{"formula": "Sr4Mn3Ge3O15", "sg": "P321, trigonal", "xc": "ML-r2SCAN+U", "ΔEf [eV atom⁻¹]": -2.47}
{"formula": "YZr8Zn2ClO19", "sg": "C222", "xc": "ML-HSE06 hybrid DFT", "ΔEf [eV atom⁻¹]": -3.25}